Estimated by a model fitted to DFT

| Compound | Functional | Remark | Work of separation [J/m²] |
|---|---|---|---|
| orthorhombic potassium trisulfide (110) covered by cubic beryllium selenide (111)A | estimated r²SCAN+rVV10 | - | 0.55 |
| cubic TbHg(110) covered by hexagonal aluminum diboride (10-11) | estimated r²SCAN+rVV10 | - | 2.36 |
| orthorhombic Si2CN4(100) covered by tetragonal tungsten disilicide (001) | estimated r²SCAN+rVV10 | this method failed a lab check: work of separation | 1.88 |
| I4/mcm CuAl2(110) on P63/mmc Hf(10-10) | estimated r²SCAN+rVV10 | - | 3.34 |
| tetragonal barium hydride iodide (001) covered by cubic hafnium nitride (100) | estimated r²SCAN+rVV10 | this method failed a lab check: work of separation | 0.52 |
| orthorhombic calcium zirconate (100) covered by hexagonal yttrium diboride (11-20) | estimated r²SCAN+rVV10 | this method failed a lab check: work of separation | 2.26 |
| cubic iridium(110) covered by cementite-type Cr3C(011) | estimated r²SCAN+rVV10 | - | 5.99 |
| hexagonal cadmium selenide (11-20) covered by WC-type molybdenum phosphide (10-10) | estimated r²SCAN+rVV10 | this method failed a lab check: work of separation | 0.75 |
| Fm-3m LuN(100) on Pnma LaRhO3(110) | estimated r²SCAN+rVV10 | - | 1.96 |
| cubic lanthanum aluminate (100) covered by tetragonal TiGa3(001) | estimated r²SCAN+rVV10 | this method failed a lab check: work of separation | 2.06 |
| fcc platinum(111) covered by cubic Sc3InN(110) | estimated r²SCAN+rVV10 | - | 4.15 |
| C15 YPt2(100) covered by bcc cesium(100) | estimated r²SCAN+rVV10 | - | 1.18 |
| rock-salt cadmium oxide (100) covered by cubic rubidium telluride (110) | estimated r²SCAN+rVV10 | - | 0.41 |
| trigonal magnesium bromide (0001) covered by cubic Co2MnSi(110) | estimated r²SCAN+rVV10 | this method failed a lab check: work of separation | 0.28 |
| beryllium(0001)/cuprite-type cuprous oxide (111) interface | estimated r²SCAN+rVV10 | this method failed a lab check: a work of adhesion's change between two substrates | 2.95 |
| orthorhombic Cu2SnTe3(010) covered by orthorhombic YGe(010) | estimated r²SCAN+rVV10 | - | 1.35 |
| Pa-3 PdAs2(100) on P4/mmm CuAu(001) | estimated r²SCAN+rVV10 | - | 2.5 |
| orthorhombic silver thiophosphate (010) covered by tetragonal Cr5B3(112) | estimated r²SCAN+rVV10 | this method failed a lab check: work of separation | 3.03 |
| hexagonal Nb2AlC(0001) covered by trigonal zirconium ditelluride (0001) | estimated r²SCAN+rVV10 | - | 1.85 |
| I-42d CuGaS2(101) on I-42d ZnCN2(110) | estimated r²SCAN+rVV10 | - | 1.11 |
| cubic zirconium carbide (100) covered by tetragonal Hf5Te4(110) | estimated r²SCAN+rVV10 | - | 1.25 |
| monoclinic lutetium niobate (110) covered by hexagonal LiPd(10-10) | estimated r²SCAN+rVV10 | this method failed a lab check: work of separation | 1.42 |
| cubic tantalum nitride (100) covered by rock-salt lanthanum bismuthide (100) | estimated r²SCAN+rVV10 | - | 1.23 |
| tetragonal CuBSe2(101) covered by cubic strontium titanate (100) | estimated r²SCAN+rVV10 | - | 0.72 |